## CuP2O6 (P-1), at 300 K
ML-r²SCAN+rVV10 results
isotopically pure lattice thermal conductivity: 4.9 W m-1 K-1

## Ga2RhTi5 (I4/mmm)
ML-DFT (r2SCAN) results
ΔE_f: -0.48 eV/atom

## In3Ga3GeBi3 (P4/mmm)
ML-HSE06 with spin-orbit coupling results
estimated electronic band gap: 0.00 eV

## α-CaF2(110) on a cubic Ir(110) substrate
ML-r²SCAN+rVV10 results
remark: this method failed a lab check
work per unit area to separate the interface into two free surfaces: 1.21 J/m²

## Cr2MnO8 (P-1)
ML-HSE06, on the structure from r²SCAN+U results
ε_∞: 4.63

## interface between Ta(110) and LiCl(001)
ML-r²SCAN+rVV10 results
remark: this method failed a lab check
reversible work per unit area to separate the interface into two free surfaces: 0.40 J/m²

## HfBa2Se2S2 (I4/mmm)
ML-DFT (r2SCAN) results
hole effective mass m_h*: 0.85 m_e

## YN (R3m)
ML-DFT (r2SCAN) results
electron effective mass m*: 0.35 m_e

## largely disordered BaW on amorphous HfO2 with 7 O/nm² between them
ML-DFT (r2SCAN) results
remark: a learned potential made the glass; this method failed a lab check
Φ_m,eff: 3.25 eV

## CrCa2N3 (C2/c)
ML-DFT (r2SCAN) results
hole effective mass m_h*: 2.80 m_e

## amorphous Ga12Ge14Si6S68
ML-r²SCAN+D3 results
remark: a learned potential made the glass
form. energy: -0.41 eV/atom

## Y2W3O12 (Pbcn), F on O's site
ML-r²SCAN with HSE06 band edges results
remark: further charges may be stable
(1+/0) defect level above the top of the valence band: 4.29 eV

## Sc2Ga6Cu3As3 (P4bm), (111) surface
ML-DFT (r2SCAN) results
meta-GGA (r2SCAN) adsorption energy for *S: -1.48 eV

## PdCeO6(001) surface (P4/mmm)
ML-DFT (r2SCAN) results
work function φ: 6.84 eV

## chalcopyrite AlGaN2, point defect Fe_Ga, in the growth that favours it most
ML-r²SCAN with HSE06 band edges results
remark: further charges may be stable
midgap formation energy: 1.36 eV

## MnMoO4 (P2/c)
ML-DFT (PBEsol) results
ΔE_f: -1.88 eV/atom

## FeSnP4O12 (P-1), at 300 K
ML-r²SCAN+U results
isotopically pure lattice thermal conductivity: 1.01 W m-1 K-1

## CuAgBa2S2F2 (P-4m2)
ML-DFT (r2SCAN) results
estimated electronic band gap: 1.87 eV

## IIn6Au(001) surface (P4/mmm)
ML-DFT (r2SCAN) results
surface energy: 0.21 J/m²

## VLiPO4 (Cmcm)
ML-r²SCAN+U results
remark: without LO-TO splitting
ω_max(Γ): 1101 cm⁻¹

## orthorhombic CaH2(100) on a tetragonal MgH2(110) substrate, lattice match 4
ML-r²SCAN+rVV10 results
remark: this method failed a lab check
work per unit area to separate the interface into two free surfaces: 1.05 J/m²

## cobalt containing dissolved bismuth at 600 kelvin
ML-DFT (r2SCAN) results
GB segregation free energy: -1.06 eV

## SnSb12O20 (I23)
ML-DFT (r2SCAN) results
ΔE_f: -1.33 eV/atom

## interface between Au(111) and SnO2(101)
ML-r²SCAN+rVV10 with HSE06 band edges results
E_c − E_F at the interface: 0.12 eV